Approximate values: calculated results with some random noise added.

Approximate hybrid DFT (HSE06) | the S–N complex (S<sub>Ge</sub>–N<sub>Ge</sub>) in germanium | association energy for neutral pair from neutral constituents (positive if bound) | 2.0 eV
Evaluating the association energy for neutral pair from neutral constituents (positive if bound) for the Ca–Al complex (Ca<sub>Hf</sub>–Al<sub>Hf</sub>) in monoclinic hafnium oxide (P2<sub>1</sub>/c) (remark: the host may rearrange around Al_Hf–Ca_Hf(0); the host may rearrange around Ca_Hf(0)) with approximate hybrid DFT (HSE06) gives 0.4 eV.
Modelling the N–Ge complex (N<sub>O</sub>–Ge<sub>Ga</sub>) in β-gallium oxide with approximate hybrid DFT (HSE06), one finds that the association energy for neutral pair from neutral constituents (positive if bound) is about 2.54 eV.
For the H–Ga complex (H<sub>i</sub>–Ga<sub>Ge</sub>) in germanium, approximate hybrid DFT (HSE06) gives the association energy for neutral pair from neutral constituents (positive if bound) as 1.18 eV.
For B on C's site next to P on Si's site in 3C-SiC (F-43m), the association energy for neutral pair from neutral constituents (positive if bound) expected from approximate hybrid DFT (HSE06) is 2.87 eV.
The association energy for neutral pair from neutral constituents (positive if bound) that approximate hybrid DFT (HSE06) assigns to the O–As complex (O<sub>i</sub>–As<sub>Si</sub>) in silicon is about -0.1 eV.
The approximate hybrid DFT (HSE06) association energy for neutral pair from neutral constituents (positive if bound) for Sb on Si's site next to Sn on Ge's site in zinc-blende SiGe (F-43m, an ordered alloy) (remark: Sn_Ge(0) can rearrange into a lower defect) is about -0.12 eV.
Result for the Ge–Ge complex (Ge<sub>C</sub>–Ge<sub>C</sub>) in cubic diamond (carbon), approximate hybrid DFT (HSE06) level, association energy for neutral pair from neutral constituents (positive if bound): -2.90 eV.
